Estimates for ideal, clean interfaces

Crystal	Theory	Remark	Work of separation [J/m²]
C2/m Pt3Si(10-1) on R-3 CaSnO3(10-14)	ML-predicted r²SCAN+rVV10	this method failed a lab check: work of separation	1.79
film of P4/mmm FePt(101) on C2/m NbAs2(20-1)	ML-predicted r²SCAN+rVV10	-	2.77
film of Fm-3m Co(100) on P4_132 Mo3Al2C(100)	ML-predicted r²SCAN+rVV10	-	4.52
P6222 NbGe2(10-10) on P3121 GeO2(10-11)	ML-predicted r²SCAN+rVV10	this method failed a lab check: work of separation	2.41
film of Pm-3m TiRe(110) on I4/mmm NbPd3(001)	ML-predicted r²SCAN+rVV10	-	5.24
Rh(111) on top of ScPO4(100) (zircon type)	ML-predicted r²SCAN+rVV10	this method failed a lab check: a work of adhesion's change between two substrates	0.8
film of Pnma CaTiO3(100) on Fddd Sc2Se3(001)	ML-predicted r²SCAN+rVV10	-	1.28
Ca(111) on C-ended Ti3AlC(001) (antiperovskite structure)	ML-predicted r²SCAN+rVV10	this method has passed no lab check, and failed one on pairs that react	1.63
film of Pm-3m TiTc(111) on Im-3m K(111)	ML-predicted r²SCAN+rVV10	-	1.21
film of Pnma Ni2Ge(100) on Pm-3m K3OI(100)	ML-predicted r²SCAN+rVV10	this method failed a lab check: work of separation	1.58
film of Pnma LaYO3(110) on P6_3/mmc K3P(10-10)	ML-predicted r²SCAN+rVV10	-	0.77
film of Fm-3m NiSi2(111) on P6_3/mcm Zr5Al3C(10-10)	ML-predicted r²SCAN+rVV10	-	2.9
Fd-3m PrMg2(111) on P6/mmm VB2(10-11)	ML-predicted r²SCAN+rVV10	-	2.79
Fm-3m Cs2GeF6(111) on R3m MoS2(0001)	ML-predicted r²SCAN+rVV10	-	0.19
I4/mmm K2HgO2(001) on Pnma MoO3(100)	ML-predicted r²SCAN+rVV10	-	0.49
film of I4/mmm Ba3In2O6(001) on Cmcm InBr(010)	ML-predicted r²SCAN+rVV10	-	0.45
film of Fm-3m DyH2(110) on Im-3m Cs(100)	ML-predicted r²SCAN+rVV10	-	0.44
P63/mmc AuSn(10-10) on Fm-3m TbTe(100)	ML-predicted r²SCAN+rVV10	-	1.09
film of Pnma ZrGe(001) on P6_3/mcm Sc5Ge3(0001)	ML-predicted r²SCAN+rVV10	-	2.47
P21/c Co2Al9(001) on I41md NbAs(101)	ML-predicted r²SCAN+rVV10	-	2.85
film of Fm-3m Pt(110) on Fd-3m Ti2C(110)	ML-predicted r²SCAN+rVV10	-	6.5
film of P2_1/c Co2Al9(001) on Fm-3m ScSe(100)	ML-predicted r²SCAN+rVV10	-	1.6
film of P6_3/mmc Tm(0001) on Fm-3m PtSn2(110)	ML-predicted r²SCAN+rVV10	-	2.87
film of Pm-3n Nb3Sn(100) on Im-3m Nb(100)	ML-predicted r²SCAN+rVV10	-	4.23